Estimated by a model fitted to DFT

compound, symmetry, system, theory, result
diamond (carbon), -, complex formed by a substitutional silicon impurity and a manganese interstitial (Si_C–Mnᵢ), estimated HSE06 hybrid DFT, "Eb (Si_C× + Mnᵢ•• ⇌ (Si_C-Mnᵢ)••, energy released on pairing) 0.4 eV"
beta-Si3N4, P63/m, O on N's site next to Zr on Si's site, surrogate HSE06 hybrid DFT, "Eb (EF at the CBM, energy released on pairing) 0.3 eV"
baddeleyite-type hafnium(IV) oxide, -, complex formed by a hafnium-site vacancy and a cobalt interstitial (V_Hf–Coᵢ), ML-HSE06 hybrid DFT, "Eb (neutral defects, energy released on pairing) 6.86 eV"
zinc-blende InP, F-43m, N on P's site next to a vacancy of P, ML-HSE06 hybrid DFT, "Eb (N_P× + V_P••• ⇌ (N_P-V_P)•••, energy released on pairing) 0.13 eV"
elemental silicon (Si), -, complex formed by a substitutional boron impurity and a substitutional sulfur impurity (BSi–SSi), ML-HSE06 hybrid DFT, "Eb (B_Si′ + S_Si• ⇌ (B_Si-S_Si)×, energy released on pairing) 0.5 eV"
CuAu-I ordered InGaAs2, P-4m2, "Al on In's site next to La on In's site, an ordered alloy", surrogate HSE06 hybrid DFT, "Eb (neutral defects, energy released on pairing) 0.04 eV"
2H-MoS2, P63/mmc, Ga on Mo's site next to interstitial H, ML-predicted HSE06 hybrid DFT, "Eb (EF at the CBM, energy released on pairing) 0.82 eV"
beta-gallium sesquioxide, -, complex formed by silicon substituting for oxygen and a carbon interstitial (Si_O–Cᵢ), ML-estimated HSE06 hybrid DFT, "Eb (Si_O× + Cᵢ•• ⇌ (Si_O-Cᵢ)••, energy released on pairing) 1.49 eV"
α-aluminum(III) oxide, No. 167, complex formed by iron substituting for aluminum and a hydrogen interstitial (Fe_Al–Hᵢ), ML-estimated HSE06 hybrid DFT, "Eb (Fe_Al′ + Hᵢ• ⇌ (Fe_Al-Hᵢ)×, energy released on pairing) 1.23 eV"
4H-carborundum, -, complex formed by aluminum substituting for carbon and aluminum substituting for silicon (AlC–AlSi), surrogate HSE06 hybrid DFT, "Eb (Al_C× + Al_Si′ ⇌ (Al_C-Al_Si)′, energy released on pairing) 0.22 eV"
wurtzite GaN, P63mc, Si on N's site next to interstitial Cr, ML-predicted HSE06 hybrid DFT, "Eb (Si_N× + Crᵢ•• ⇌ (Si_N-Crᵢ)••, energy released on pairing) 1.77 eV"
bixbyite diindium trioxide, -, complex formed by germanium substituting for indium and tellurium substituting for oxygen (GeIn–TeO), estimated HSE06 hybrid DFT, "Eb (Ge_In• + Te_O•• ⇌ (Ge_In-Te_O)•••, energy released on pairing) 0.08 eV"
monoclinic zirconium(IV) oxide, No. 14, complex formed by lutetium substituting for zirconium and a vanadium interstitial, ML-HSE06 hybrid DFT, "Eb (Lu_Zr′ + vanadiumᵢ•• ⇌ (Lu_Zr-vanadiumᵢ)•, energy released on pairing) 0.6 eV"
zircon-type ZrSiO₄, -, complex formed by hafnium substituting for silicon and strontium substituting for silicon (HfSi–SrSi), estimated HSE06 hybrid DFT, "Eb (Hf_Si× + Sr_Si× ⇌ (Hf_Si-Sr_Si)×, energy released on pairing) 0.4 eV"
zinc monoxide (ZnO), -, complex formed by germanium substituting for zinc and niobium substituting for zinc (GeZn–NbZn), ML-predicted HSE06 hybrid DFT, "Eb (neutral defects, energy released on pairing) 0.29 eV"
alpha-quartz germanium(IV) oxide, -, complex formed by gallium substituting for germanium and magnesium substituting for germanium (GaGe–MgGe), surrogate HSE06 hybrid DFT, "Eb (Ga_Ge′ + Mg_Ge× ⇌ (Ga_Ge-Mg_Ge)′, energy released on pairing) 0.81 eV"